Surrogate-model predictions

With surrogate r2SCAN+rVV10, we obtain for TaN(11-20) (P-62m) on a TbAs(100) substrate an interfacial work of separation of 1.3 J/m^2.

With surrogate r2SCAN+rVV10, we obtain for monoclinic MoO2(10-1) on a TlF3(010) substrate (remark: this method failed a lab check: work of separation) an interfacial work of separation of 1 J/m^2.

With surrogate r2SCAN+rVV10, we obtain for P213 ZrOS(110) on Fm-3m PbS(110) an interfacial work of separation of 1 J/m^2.

With surrogate r2SCAN+rVV10, we obtain for Fe2B(001) on a Cr3C(011) substrate an interfacial work of separation of 5.2 J/m^2.

With surrogate r2SCAN+rVV10, we obtain for TiRu(110) on a Mo2GaC(10-10) substrate an interfacial work of separation of 3.4 J/m^2.

With surrogate r2SCAN+rVV10, we obtain for YPd3(111) on a SrMg(110) substrate an interfacial work of separation of 2.1 J/m^2.

Calculations on LaAsTe(001) on a SrN6(011) substrate with surrogate r2SCAN+rVV10 yield an interfacial work of separation of 0.4 J/m^2.

With surrogate r2SCAN+rVV10, we obtain for the Re(0001)/BaO-ended BaSnO3(001) (cubic perovskite structure) interface (remark: this method failed a lab check: a work of adhesion's change between two substrates) an interfacial work of separation of 0.9 J/m^2.

With surrogate r2SCAN+rVV10, we obtain for TaGe2(10-10) on a TiTe2(0001) substrate an interfacial work of separation of 1.1 J/m^2.

Calculations on Sr2SnS4(010) on a Lu2Sn2O7(110) substrate with surrogate r2SCAN+rVV10 yield an interfacial work of separation of 1 J/m^2.

Calculations on Y4C5(010) on a Cu3PSe4(010) substrate with surrogate r2SCAN+rVV10 (remark: this method failed a lab check: work of separation) yield an interfacial work of separation of 3.2 J/m^2.

Calculations on P-3m1 PdTe2(0001) on P-3m1 TiSe2(0001) with surrogate r2SCAN+rVV10 yield an interfacial work of separation of 0.3 J/m^2.